Rough figures, taken from calculations and perturbed at random

Q: What does approximate HSE06 give for the 1NN complex of one Y atom in place of a host Hf atom with one Al atom in place of a host Hf atom in o-HfO2 [Pca21] (remark: the host may rearrange around Al_Hf–Y_Hf(+2); the host may rearrange around Al_Hf(+1); the host may rearrange around Y_Hf(+1))?
A: The complex binding energy, Al_Hf(+1) + Y_Hf(+1) → Al_Hf–Y_Hf(+2) is 0.93 eV.

Task: estimate the approximate r2SCAN result for N(i)^-3 in ZrO2 [P21/c] (monoclinic) (remark: The r2SCAN search in 96 sites also met a path whose top is at only about 1.2 eV).
Answer: activation energy for migration (within the (1 0 0) plane) 2.79 eV

Task: estimate the approximate r2SCAN result for the interstitial Na atom [+1] in Al2O3 [C2/m] (θ-phase).
Answer: migration barrier (along [0 1 0]) 0.03 eV